{"formula": "LaY7O12", "sg": "C2/c, #15", "case": "F substitutional on O (F_O)", "xc": "ML-DFT-HSE06", "remark": "further charges may be stable", "trap level Et − Ev (0/+) [eV]": 4.89}